Estimated by a model fitted to DFT

HfO2 [Pca21], pair made of a substitutional Li impurity at the Hf site and an O vacancy defect by ML-estimated hybrid DFT (HSE06) (remark: shallow levels aren't counted) => trap level Et − Ev (2-/3-) 5.02 eV